{"compound": "AlGaAs2 covered by Si0.8Ga0.2O1.9", "method": "ML-r2SCAN with hybrid band edges", "remark": "a learned potential made the glass; this method failed a lab check", "conduction band offset of Si0.8Ga0.2O1.9 with respect to AlGaAs2 [eV]": 1.83}
{"compound": "single-layer MoS2 covered by Al0.9Mg0.1O1.05N0.26", "method": "ML-r2SCAN with hybrid band edges", "remark": "a learned potential made the glass; this method failed a lab check", "conduction band offset of Al0.9Mg0.1O1.05N0.26 with respect to MoS2 [eV]": 2.20}
{"compound": "GaN covered by Si0.7N0.3O2.15", "method": "ML-r2SCAN with hybrid band edges", "remark": "a learned potential made the glass; this method failed a lab check", "conduction band offset of Si0.7N0.3O2.15 with respect to GaN [eV]": 3.24}
{"compound": "Ge covered by Ca0.9Ti0.1O1.1", "method": "ML-r2SCAN with hybrid band edges", "remark": "a learned potential made the glass; this method failed a lab check", "conduction band offset of Ca0.9Ti0.1O1.1 with respect to Ge [eV]": 2.25}
{"compound": "Si covered by B0.8Si0.2O1.6", "method": "ML-r2SCAN with hybrid band edges", "remark": "a learned potential made the glass; this method failed a lab check", "conduction band offset of B0.8Si0.2O1.6 with respect to Si [eV]": 3.64}
{"compound": "amorphous Ti0.9Ta0.1O2.05 on InGaAs2", "method": "ML-r2SCAN with hybrid band edges", "remark": "a learned potential made the glass; this method failed a lab check", "conduction band offset of Ti0.9Ta0.1O2.05 with respect to InGaAs2 [eV]": 1.47}
{"compound": "amorphous PrYO3 on InP", "method": "ML-r2SCAN with hybrid band edges", "remark": "a learned potential made the glass; this method failed a lab check; 4f levels left out", "conduction band offset of PrYO3 with respect to InP [eV]": 2.34}
{"compound": "AlGaAs2 covered by Ta0.7Si0.3O1.43N0.61", "method": "ML-r2SCAN with hybrid band edges", "remark": "a learned potential made the glass; this method failed a lab check", "conduction band offset of Ta0.7Si0.3O1.43N0.61 with respect to AlGaAs2 [eV]": 0.24}